# Surrogate-model predictions for known or invented materials (not calculations)

compound, symmetry, case, functional, result
Hf3Fe3Sb4, I-43d, (110) surface, ML-r2SCAN meta-GGA, NH3 adsorption energy (r2SCAN) -1.28 eV
CuWO4 (22-1) surface, P2/c, -, ML-RPBE, RPBE adsorption energy of H -0.81 eV
Y2NiSi3, Fmmm, (010) surface, ML-RPBE, DFT-RPBE OH adsorption energy -2.03 eV
Mg6In3GaPd13 (010) surface, Cm, -, ML-RPBE, RPBE adsorption energy of H -0.26 eV
Be3Pt20As6 (110) surface, Fm-3m, -, an ML model of the study of adsorption in HSE06+D4 (starting from r²SCAN+rVV10's structures), adsorption energy of hydrogen from HSE06 with the D4 dispersion correction -0.80 eV
CuRuF7, P21/c, (100) surface, an ML model of the study of adsorption in HSE06 (starting from r²SCAN+rVV10's structures), CO adsorption energy (HSE06) -0.34 eV
Ti4N3, R3m, (10-11) surface, ML-RPBE, RPBE adsorption energy of N -2.74 eV
Pd5Si (001) surface, C2/m, -, an ML model of the study of adsorption in HSE06+D4 (starting from r²SCAN's structures), HSE06-D4 adsorption energy of CO -1.86 eV
AcBeGe (112) surface, I4_1md, -, ML-RPBE, RPBE adsorption energy of C 2.29 eV
YHf2GaN, Cmcm, (001) surface, ML-r2SCAN meta-GGA, oxygen adsorption energy calculated with the r²SCAN functional -3.58 eV
CoRhAs (110) surface, Pmn2_1, -, ML-RPBE, DFT-RPBE CH3 adsorption energy 0.79 eV
GaPt2Al (111) surface, P4/mmm, -, an ML model of the study of adsorption in HSE06+D4 (starting from r²SCAN's structures), HSE06-D4 adsorption energy of NH3 -1.16 eV
BaNiC2, P4/mmm, (001) surface, an ML model of the study of adsorption in HSE06 (starting from r²SCAN's structures), OH adsorption energy (HSE06) -0.91 eV
Pt3Na2S2, R-3m, (0001) surface, "ML-BEEF-vdW, on RPBE's structures", adsorption energy ΔE_H calculated with the BEEF-vdW functional 0.03 eV
YTi (0001) surface, R-3m, -, ML-r2SCAN meta-GGA, hydrogen adsorption energy calculated with the r²SCAN functional -1.08 eV
TiGeO (010) surface, Cmcm, -, an ML model of the study of adsorption in HSE06 (starting from r²SCAN's structures), DFT-HSE06 adsorption energy of atomic hydrogen -0.04 eV
SrScV3Si7 (114) surface, I4/mmm, -, ML-r2SCAN meta-GGA, NH3 adsorption energy (r2SCAN) -1.20 eV
CdFeCu7I12Cl4 (001) surface, P-1, -, an ML model of the study of adsorption in HSE06+D4 (starting from r²SCAN's structures), HSE06-D4 adsorption energy of CO -0.36 eV
Ac3Pd4Ge4 (121) surface, Immm, -, ML-r2SCAN meta-GGA, OOH adsorption energy (r2SCAN) 2.00 eV
PdTiO2 (130) surface, Cmcm, -, ML-RPBE, RPBE adsorption energy of O 0.75 eV
OsRh2Ir (100) surface, I4/mmm, -, ML-RPBE, RPBE adsorption energy of H -0.49 eV
Zr2BAsPo2 (001) surface, P-4m2, -, ML-RPBE, RPBE adsorption energy of H 0.80 eV
TaAgAu2 (103) surface, P4/mmm, -, ML-RPBE, RPBE adsorption energy of H -0.32 eV
La3CSb (210) surface, Pm-3m, -, ML-RPBE, DFT-RPBE CO adsorption energy -1.85 eV
LaZn10GePtAu7 (3-1-21) surface, R3, -, ML-r2SCAN meta-GGA, hydrogen adsorption energy calculated with the r²SCAN functional -0.25 eV
Be15Si2P10 (100) surface, Imm2, -, ML-r2SCAN meta-GGA, fluorine adsorption energy calculated with the r²SCAN functional -1.94 eV
Fe6Sn3S2, R-3m, (11-20) surface, ML-RPBE, RPBE adsorption energy of O -0.11 eV
Zr3Ni3PtGaZn4, R3m, (11-20) surface, ML-RPBE, RPBE adsorption energy of S -2.59 eV
La4V8Ga8Co3 (0001) surface, P-62m, -, ML-RPBE, RPBE adsorption energy of O -2.41 eV
Ta8Mo21W3 (110) surface, Fm-3m, -, ML-r2SCAN meta-GGA, NH3 adsorption energy (r2SCAN) -1.14 eV
CaLi3 (0001) surface, P3m1, -, ML-RPBE, RPBE adsorption energy of C 2.76 eV
V4Cr3Pt, P4/mmm, (110) surface, an ML model of the study of adsorption in HSE06 (starting from r²SCAN's structures), DFT-HSE06 adsorption energy of atomic carbon 0.81 eV